Predictions of a model fitted to DFT (not simulated directly):

compound; symmetry; functional; predicted band gap [eV]
Y2GaP; Cmcm; ML-r²SCAN; 0.00
InSnAs2Pd4; P21/c, monoclinic; ML-r²SCAN; 0.00